Calculated results with some random noise added

approximate HSE06 predicts that the complex formed by lithium incorporated on the gallium sublattice and interstitial lithium in β-Ga₂O₃ (space group C2/m) has a (0/-) thermodynamic transition level above the valence band edge of 0.86 eV. approximate HSE06 gives O vacancy in rutile SnO2 (space group P42/mnm) a (2+/+) thermodynamic transition level above the valence band edge of 2.4 eV. approximate HSE06 gives the complex formed by magnesium incorporated on the gallium sublattice and oxygen incorporated on the phosphorus sublattice in GaP a (-/2-) thermodynamic transition level above the valence band edge of 1.65 eV. approximate HSE06 gives the complex formed by boron incorporated on the silicon sublattice and magnesium incorporated on the silicon sublattice in alpha-quartz SiO₂ (space group P3₂21) (remark: B_Si–Mg_Si(-3) may not be converged) a (2-/3-) thermodynamic transition level above the valence band edge of 4.7 eV. approximate HSE06 gives the complex formed by silicon incorporated on the hafnium sublattice and tantalum incorporated on the hafnium sublattice in o-HfO₂ (space group Pca2₁) (remark: the host may rearrange around Si_Hf–Ta_Hf(+3)) a (3+/2+) thermodynamic transition level above the valence band edge of 0.76 eV. approximate HSE06 predicts that Au on Si's site next to N on Si's site in diamond cubic Si (space group Fd-3m) has a (+/0) thermodynamic transition level above the valence band edge of 0.87 eV. approximate HSE06 gives P on Si's site next to a vacancy of Si in 4H-SiC (space group P63mc) (remark: P_Si–v_Si can rearrange into a lower defect) a (0/-) thermodynamic transition level above the valence band edge of 1.12 eV. approximate HSE06 gives Mg on Si's site next to Ti on Si's site in β-Si3N4 (space group P63/m) a (-/2-) thermodynamic transition level above the valence band edge of 1.25 eV. approximate HSE06 predicts that the complex formed by nitrogen incorporated on the oxygen sublattice and yttrium incorporated on the germanium sublattice in quartz-type GeO₂ (remark: N_O–Y_Ge(+3) can rearrange into a lower defect; N_O–Y_Ge(+3) may not be converged; N_O–Y_Ge can rearrange into a lower defect; the host may rearrange around N_O–Y_Ge(+2); a lower state of N_O–Y_Ge(+3) may be missing) has a (3+/2+) thermodynamic transition level above the valence band edge of 0.6 eV. approximate HSE06 gives the complex formed by hafnium incorporated on the lanthanum sublattice and a lanthanum vacancy in A-type La₂O₃ a (0/2-) thermodynamic transition level above the valence band edge of 1.55 eV. approximate HSE06 predicts that Al on C's site next to Al on C's site in C (space group Fd-3m) has a (-/2-) thermodynamic transition level above the valence band edge of 3.86 eV. approximate HSE06 gives the complex formed by carbon incorporated on the nitrogen sublattice and lithium incorporated on the aluminum sublattice in AlN (remark: C_N–Li_Al(+5) can rearrange into a lower defect; C_N–Li_Al(+5) may not be converged; C_N–Li_Al(+4) can rearrange into a lower defect; C_N–Li_Al(+4) may not be converged; C_N–Li_Al can rearrange into a lower defect) a (5+/4+) thermodynamic transition level above the valence band edge of 0.49 eV.